All results below come from a machine-learned surrogate that estimates what the named method would give; none is a calculation or measurement. Some random noise has been added.

Result for the Pt(001)-on-RuO2(110) (rutile structure) interface carrying 3.1e14 B atoms per square centimetre (remark: not checked against measurements), surrogate r2SCAN level, relaxed work of separation: 1.28 J/m2.
Checked the surrogate r2SCAN+rVV10 relaxed separation work for NiAl(110) on VSi-ended A15-type V3Si(001) with 5.4e14 atoms/cm² of N between them (remark: this method has passed no lab check, and failed one on pairs that react) and got 3.04 J/m².
Property: impurity-modified work of separation; system: a layer of Cu(001) on a substrate of wurtzite-type ZnO(10-10) with 9.0 atoms of H per square nanometre sandwiched between them (remark: this method failed a lab check: a work of adhesion's change between two substrates); surrogate r2SCAN+rVV10 value: 1.3 J/m2.
[surrogate r2SCAN+rVV10] The relaxed work of adhesion for the RuAl(110)/CaF2(110) (fluorite structure) boundary decorated with 4.8 atoms/nm² of F (remark: this method failed a lab check: a work of adhesion's change between two substrates) is 0.8 J/m2.
At the surrogate r2SCAN+rVV10 level, the relaxed work of adhesion for Au(111) on SiC(110) (zinc blende structure) with 1/3 ML of B between them (remark: this method failed its lab check) is 2.7 J/m2.
The surrogate r2SCAN+rVV10 result for the work of separation (relaxed separated slabs minus the joined interface, per unit area, with the impurity on its preferred side) of Al3Sc(111) deposited over a sheet density of 9.9e14 N atoms per cm² on FeB-type TiSi(001) (remark: this method has passed no lab check, and failed one on pairs that react) is 1.8 J/m².
The value we adopt for the surrogate r2SCAN+rVV10 work of separation after relaxation of AgMg(110) on IrO2(100) (rutile structure) with B at 1.00 monolayer coverage trapped beneath the film (remark: this method has passed no lab check, and failed one on pairs that react) is 2.78 J/m².
Entry for Nb(110)/YB-ended aluminium diboride-type YB2(11-21) with B impurities at 3.1e14 cm⁻² between film and substrate (remark: not checked against measurements): surrogate r2SCAN relaxed separation work = 3.7 J/m2.
If you need the relaxed separation work for the Ni(001)-on-TiO2-ended cubic perovskite-type BaTiO3(001) interface carrying 8.8 atoms/nm² of Ti (remark: this method failed a lab check: a work of adhesion's change between two substrates), surrogate r2SCAN+rVV10 gives 3.4 J/m².
With surrogate r2SCAN, the relaxed interfacial work of separation for Hf(0001) on Pd2Si(11-21) (Fe2P structure) with C impurities at 4.7e14 cm⁻² where the two meet (remark: not checked against measurements) is 2.5 J/m².
